Machine-learning estimates, not calculations

| Compound | Space group | Case | Method | Remark | Result |
|---|---|---|---|---|---|
| wurtzite zinc monoxide | - | C–Cu complex ($\mathrm{C_{Zn}}$–$\mathrm{Cu_{i}}$) | ML-predicted HSE | - | association energy (positive = bound) for $\mathrm{C_{Zn}}$ (q = +2) + $\mathrm{Cu_{i}}$ (q = +1) → ($\mathrm{C_{Zn}}$-$\mathrm{Cu_{i}}$) (q = +3) -0.16 eV |
| orthorhombic disilicon dinitride oxide | - | Hf interstitial migration, charge state +1 | ML-predicted HSE | - | migration barrier 1.08 eV |
| hexagonal lanthanum sesquioxide | P$\bar{3}$m1, trigonal | Ca–Li complex ($\mathrm{Ca_{La}}$–$\mathrm{Li_{i}}$) | ML-estimated HSE | shallow levels aren't counted | transition level ε(-/2-) measured from the VBM 5.23 eV |
| rutile titanium(IV) oxide | - | Si–vacancy complex (SiO–VO) | surrogate HSE | shallow levels aren't counted | transition level ε(0/-) measured from the VBM 3.23 eV |